Surrogate-model predictions for known or invented materials (not calculations)

Li2Ta2SeO3 (P3m1) by ML-r²SCAN with spin–orbit coupling => spin splitting of the conduction band 13.4 meV
C14H9LaN2O10 (P-1) by ML-r²SCAN with spin–orbit coupling => spin splitting of the conduction band 0.0 meV
SrLuCuSe2S (Cmcm) by ML-r²SCAN with spin–orbit coupling => spin splitting of the conduction band 0.0 meV
Ca3 O12 Sc2 Si3 (P4/nmm) by ML-r²SCAN with spin–orbit coupling => spin splitting of the conduction band 0.0 meV